Machine-learning estimates, not calculations

diamond cubic Si, Al on Si's site next to interstitial Cl | ML-estimated HSE06 | equilibrium binding energy at the conduction band's bottom: 0.93 eV
monoclinic zirconium(IV) oxide, pair made of carbon replacing zirconium and interstitial vanadium | estimated HSE06 hybrid DFT | E_bind (isolated defects minus complex) for (C_Zr–vanadium_i)²⁺ from C_Zr⁰ + vanadium_i²⁺: 1.68 eV
Hf0.5Zr0.5O2 in hafnia's polar orthorhombic form, with Hf and Zr in alternate (001) planes, Ba on Hf's site next to Si on Hf's site | ML-predicted HSE06 | binding energy (positive if they attract) (Ba_Hf(-2) + Si_Hf(0) → Ba_Hf–Si_Hf(-2)): 1.07 eV